Machine-learning estimates for possibly hypothetical materials:

ML-r²SCAN run on CaAg5Ge3 (calcium silver germanide) (space group Cmcm, no. 63) finished: energy of formation = -0.08 eV per atom